Estimates, from a fitted model

For each compound: ML-estimated shear modulus [GPa]; ML-estimated θ_D [K]; ML-estimated indentation hardness [GPa]
Al2SnB = 43.8 380 5.1
SrPO3 = 33.1 400 5.2
P-1 Al2(MnSi)3 = 92 580 8.8
Nb0.2Ta0.8C0.994 = 217 620 17.5
Fe0.77Ni0.23 (#229) = 62 410 2.14
Pd2SiO4 = 44.9 390 9.7
SiAlMo6N4 (#194) = 111 490 11.5
Ga3Ir5 = 81 280 6.5
CuAs2 (#12) = 40.4 290 4.78
V2CuH12C4N8O8 (#148) = 12.5 340 2.23
Mn3Al2(GeO4)3 = 85 610 12.2
BaFe0.8Ru0.2O3 = 58 390 7.2
Pd0.05Zr0.95Br3.1 = 8.1 150 1.32
Mo3O2 = 99 430 11.5
Mn2.43Fe0.47Ca0.024Ba0.096Al1.98Ge3O12 = 82 590 11.1
HfZrGe = 79 330 7.5
Ti2AlC0.65N0.35 = 120 710 5.2
K0.75Na0.25B5.67 = 89 850 23.1
SiMo5C2 = 130 500 11.9
Nb2Te5 = 25.1 190 2.72
SiC1.017P0.0006B0.0144 = 184 1100 28.9
Mn2GeC = 76 460 3.38
Ge0.21Pb0.9Se0.79S0.1 = 16.1 160 0.88
CO15Ti10 = 80 640 11.5
Mn3Al2(SiS4)3 (#230) = 34.9 380 4.21
EuKF3 = 21.5 280 2.08
Zn0.9Ge0.1 = 31.5 290 3.08
AlBiS3 (#62) = 20.2 230 1.79
Si0.79Al0.21O1.972H0.016 = 41.3 580 10.6
Ti5SiB2 = 116 650 16.1
LiLaBr4 = 11.2 180 0.76
Al0.768Si0.032Co6.32W0.88 = 101 460 4.98